Output of a DFT surrogate for possibly hypothetical materials (not simulated directly):

With ML-r²SCAN, we obtain for Ca2ZnNi3W2O12 (Fmmm) (at 300 K) a phonon thermal conductivity of the isotopically pure crystal of 3 W/mK. With ML-r²SCAN, we obtain for Be4TeS3 (Pmn21) (at 300 K) a phonon thermal conductivity of the isotopically pure crystal of 39 W/mK. Calculations on SrCo2Sn2O8 (I41cd) (at 300 K) with ML-r2SCAN+U yield a phonon thermal conductivity of the isotopically pure crystal of 3 W/mK. With ML-r²SCAN, we obtain for rhombohedral HgMg4S4 (#160) (temperature: 300) a mean κ_lat at room temperature with no phonon–isotope scattering (r2SCAN phonon BTE) of 7 W/mK.